compound; symmetry; system; method; surface energy [J/m2]
(310)-oriented Cr5Ge3 surface; C2/c; -; ML-DFT-r2SCAN; 1.19
(110)-oriented Pd2B surface; P42/mnm; -; ML-DFT-r2SCAN; 1.42
ScCdIn8AsSe7S6; P21; (101) surface; ML-r²SCAN+rVV10; 0.52
(0001)-oriented K3Cu3Sb2 surface; R-3m; -; ML-DFT-r2SCAN; 0.22
(001)-oriented Ta3TeSe6 surface; P21/m; -; ML-r²SCAN+rVV10; 0.20
Zr6Ta2WTc7La8; Pmm2; (001) surface; ML-DFT-r2SCAN; 0.70
(10-11)-oriented NiRu3 surface; P-6m2; -; ML-DFT-r2SCAN; 2.81
(001)-oriented LaNi4Si4 surface; I4/m; -; ML-DFT-r2SCAN; 1.41